ML estimates for possibly hypothetical materials.

| crystal | space group | functional | result |
|---|---|---|---|
| Sr2InSi | R-3m, rhombohedral | ML-r2SCAN | plasma frequency ωp 2.75 eV |
| BaMg7Zn5 | Imm2 | ML-r2SCAN | plasma frequency ωp 4.53 eV |
| BaCu4As3 | P4/mmm, tetragonal | ML-r2SCAN | plasma frequency ωp 3.97 eV |
| MnPtO2 | Cmmm, orthorhombic | ML-r2SCAN | plasma frequency ωp 4.40 eV |
| BaNiRhP2 | I-4m2, tetragonal | ML-r2SCAN | plasma frequency ωp 4.25 eV |
| LaZr6Cu2 | P4/mmm, tetragonal | ML-r2SCAN | plasma frequency ωp 3.38 eV |
| LaNpSe4 | Imm2, orthorhombic | ML-r2SCAN+rVV10 | plasma frequency ωp 1.81 eV |
| WCu3As4 | P63/mmc, hexagonal | ML-r2SCAN+rVV10 | plasma frequency ωp 4.15 eV |
| La2Au6Sn3 | P-62m | ML-r2SCAN | plasma frequency ωp 3.34 eV |
| CrRh4 | I4/m, tetragonal | ML-r2SCAN | plasma frequency ωp 5.04 eV |
| LiMgIn | P63/mmc, hexagonal | ML-r2SCAN+rVV10, from the Fermi surface | mean free-carrier plasma frequency ωpl 5.79 eV |
| Mg8PdAl2 | Immm, orthorhombic | ML-r2SCAN | plasma frequency ωp 5.20 eV |
| HfNiPdAl | P-3m1, trigonal | ML-r2SCAN | plasma frequency ωp 4.30 eV |
| CaIn5Mo6Pd5 | P-1, triclinic | ML-r2SCAN | intraband plasma energy at the r2SCAN level 2.47 eV |
| Au2Ga2Sn | P63/mmc | ML-r2SCAN | plasma frequency ωp 6.56 eV |
| HfZr2Ag | P4/mmm, tetragonal | ML-r2SCAN | plasma frequency ωp 3.61 eV |
| Ag2Sn | I4/mmm | ML-r2SCAN | plasma frequency ωp 7.73 eV |
| Ac4Pt3Po | Cmmm, orthorhombic | ML-r2SCAN+rVV10, from the Fermi surface | mean free-carrier plasma frequency ωpl 3.03 eV |
| AgAs2Au4 | P42/mnm | ML-r2SCAN | plasma frequency ωp 4.10 eV |
| Sr2ZnScO5 | Cmc21 | ML-r2SCAN | plasma frequency ωp 1.19 eV |
| KTlGe3Te5 | P2/m, monoclinic | ML-r2SCAN+rVV10 | plasma frequency ωp 1.99 eV |
| BaMgIn5CoPd | P21/m, monoclinic | ML-r2SCAN | plasma frequency ωp 3.18 eV |
| VMoCo6 | P4/mmm, tetragonal | ML-r2SCAN | plasma frequency ωp 3.78 eV |
| NbNiP2 | Pnma, orthorhombic | ML-r2SCAN | plasma frequency ωp 2.91 eV |
| TiNb2Mo6 | P-1, triclinic | ML-r2SCAN | plasma frequency ωp 6.01 eV |
| CaNi2Si3 | I4/mmm, tetragonal | ML-r2SCAN | plasma frequency ωp 4.57 eV |
| MgTiRu6 | P-6m2, hexagonal | ML-r2SCAN | plasma frequency ωp 4.49 eV |
| CuMgMnTe3 | I4/mmm | ML-r2SCAN+rVV10 | plasma frequency ωp 2.91 eV |
| Sc2NbC3 | P-3m1 | an ML model of the bands' velocities (r2SCAN, with PBEsol's spin-orbit correction) | intraband plasma energy at the r2SCAN level 4.68 eV |
| MnNiRh2 | I-4m2 | ML-r2SCAN | plasma frequency ωp 3.72 eV |
| Pr2AlGe6 | C2/m, monoclinic | ML-r2SCAN | plasma frequency ωp 2.94 eV |
| Ca3HfZn2Sb2 | P63/mmc, hexagonal | ML-r2SCAN, from the Fermi surface | mean free-carrier plasma frequency ωpl 2.04 eV |